Learned estimates of DFT results for real and hypothetical materials

non-crystalline (ZnO)0.742(B2O3)0.226(In2O3)0.031 was studied in ML-r2SCAN with HSE06's shift (remark: a learned potential made the glass; this method failed a lab check), where its refractive index at 633 nm equals 1.807.
amorphous Zr44W30As26 oxide was studied in ML-r2SCAN with HSE06's shift (remark: a learned potential made the glass; this method failed a lab check), where its refractive index at 633 nm equals 1.949.
non-crystalline Ta<sub>0.7</sub>Ga<sub>0.19</sub>B<sub>0.11</sub>O<sub>x</sub>N<sub>y</sub> (N/(N+O) = 0.17) was studied in ML-r2SCAN with HSE06's shift (remark: a learned potential made the glass; this method failed a lab check), where its refractive index at 633 nm equals 2.138.
Within ML-r2SCAN with HSE06's shift, non-crystalline (Nb2O5)0.94(La2O3)0.06 (remark: a learned potential made the glass; this method failed a lab check) is found to have a refractive index at 633 nm of 2.132.
non-crystalline Nb<sub>0.41</sub>Hf<sub>0.4</sub>Ge<sub>0.19</sub>O<sub>x</sub>N<sub>y</sub> (N/(N+O) = 0.1) was studied in ML-r2SCAN with HSE06's shift (remark: a learned potential made the glass; this method failed a lab check), where its refractive index at 633 nm equals 2.147.
amorphous Pb47Zr33Si20 oxide was studied in ML-r2SCAN with HSE06's shift (remark: a learned potential made the glass; this method failed a lab check), where its refractive index at 633 nm equals 2.129.
Within ML-r2SCAN with HSE06's shift, amorphous Si0.55Y0.31Mg0.08K0.06Ox (remark: a learned potential made the glass; this method failed a lab check) is found to have a refractive index at 633 nm of 1.667.
amorphous Si68P32 oxynitride with 29% N was studied in ML-r2SCAN with HSE06's shift (remark: a learned potential made the glass; this method failed a lab check), where its refractive index at 633 nm equals 1.637.
amorphous Bi52La25Si16Ti7 oxide was studied in ML-r2SCAN with HSE06's shift (remark: a learned potential made the glass; this method failed a lab check), where its refractive index at 633 nm equals 2.170.
amorphous Hf50Ba31Zr19 oxide was studied in ML-r2SCAN with HSE06's shift (remark: a learned potential made the glass; this method failed a lab check), where its refractive index at 633 nm equals 1.974.
non-crystalline (BaO)0.35(ZnO)0.34(SiO2)0.31 was studied in ML-r2SCAN with HSE06's shift (remark: a learned potential made the glass; this method failed a lab check), where its refractive index at 633 nm equals 1.762.
non-crystalline (In2O3)0.504(HfO2)0.361(SnO2)0.135 was studied in ML-r2SCAN with HSE06's shift (remark: a learned potential made the glass; this method failed a lab check), where its refractive index at 633 nm equals 2.086.
Within ML-r2SCAN with HSE06's shift, non-crystalline (Bi2O3)0.77(P2O5)0.13(Sc2O3)0.1 (remark: a learned potential made the glass; this method failed a lab check) is found to have a refractive index at 633 nm of 2.253.
non-crystalline (TeO2)0.718(Sc2O3)0.282 was studied in ML-r2SCAN with HSE06's shift (remark: a learned potential made the glass; this method failed a lab check), where its refractive index at 633 nm equals 2.096.
Within ML-r2SCAN with HSE06's shift, non-crystalline (Ga2O3)0.361(SnO2)0.639 (remark: a learned potential made the glass; this method failed a lab check) is found to have a refractive index at 633 nm of 1.999.
Within ML-r2SCAN with HSE06's shift, non-crystalline (La2O3)0.282(HfO2)0.385(SiO2)0.333 (remark: a learned potential made the glass; this method failed a lab check) is found to have a refractive index at 633 nm of 1.928.
Within ML-r2SCAN with HSE06's shift, non-crystalline (HfO2)0.599(Al2O3)0.274(SiO2)0.127 (remark: a learned potential made the glass; this method failed a lab check) is found to have a refractive index at 633 nm of 1.881.
amorphous Sn74Al13In7Zn6 oxide was studied in ML-r2SCAN with HSE06's shift (remark: a learned potential made the glass; this method failed a lab check), where its refractive index at 633 nm equals 2.037.
Within ML-r2SCAN with HSE06's shift, non-crystalline (HfO2)0.344(ZrO2)0.3(TiO2)0.244(La2O3)0.111 (remark: a learned potential made the glass; this method failed a lab check) is found to have a refractive index at 633 nm of 2.156.
Within ML-r2SCAN with HSE06's shift, amorphous Sb57Sn43 oxide (remark: a learned potential made the glass; this method failed a lab check) is found to have a refractive index at 633 nm of 2.066.
Within ML-r2SCAN with HSE06's shift, non-crystalline (ZrO2)0.53(SiO2)0.39(HfO2)0.08 (remark: a learned potential made the glass; this method failed a lab check) is found to have a refractive index at 633 nm of 1.904.
amorphous B48Si26Ca26 oxide was studied in ML-r2SCAN with HSE06's shift (remark: a learned potential made the glass; this method failed a lab check), where its refractive index at 633 nm equals 1.573.
Within ML-r2SCAN with HSE06's shift, non-crystalline (HfO2)0.601(La2O3)0.203(Al2O3)0.196 (remark: a learned potential made the glass; this method failed a lab check) is found to have a refractive index at 633 nm of 1.976.
Within ML-r2SCAN with HSE06's shift, non-crystalline (Al2O3)0.25(ZrO2)0.387(HfO2)0.362 (remark: a learned potential made the glass; this method failed a lab check) is found to have a refractive index at 633 nm of 1.989.
Within ML-r2SCAN with HSE06's shift, non-crystalline (Ta2O5)0.81(Y2O3)0.13(Al2O3)0.06 (remark: a learned potential made the glass; this method failed a lab check) is found to have a refractive index at 633 nm of 2.062.
Within ML-r2SCAN with HSE06's shift, non-crystalline (TiO2)0.546(HfO2)0.216(ZrO2)0.206(Nb2O5)0.031 (remark: a learned potential made the glass; this method failed a lab check) is found to have a refractive index at 633 nm of 2.294.
non-crystalline (SiO2)0.62(HfO2)0.38 was studied in ML-r2SCAN with HSE06's shift (remark: a learned potential made the glass; this method failed a lab check), where its refractive index at 633 nm equals 1.677.
non-crystalline Hf0.75Lu0.17Al0.08O0.75N0.75 was studied in ML-r2SCAN with HSE06's shift (remark: a learned potential made the glass; this method failed a lab check), where its refractive index at 633 nm equals 2.415.
non-crystalline (ZrO2)0.812(TiO2)0.083(Al2O3)0.042(HfO2)0.062 was studied in ML-r2SCAN with HSE06's shift (remark: a learned potential made the glass; this method failed a lab check), where its refractive index at 633 nm equals 2.175.
Within ML-r2SCAN with HSE06's shift, amorphous Zn65Ge28Hf7 oxide (remark: a learned potential made the glass; this method failed a lab check) is found to have a refractive index at 633 nm of 1.926.
Within ML-r2SCAN with HSE06's shift, amorphous B61Cu24Al15 oxide (remark: a learned potential made the glass; this method failed a lab check) is found to have a refractive index at 633 nm of 1.622.
non-crystalline (SiO2)0.758(K2O)0.193(P2O5)0.05 was studied in ML-r2SCAN with HSE06's shift (remark: a learned potential made the glass; this method failed a lab check), where its refractive index at 633 nm equals 1.472.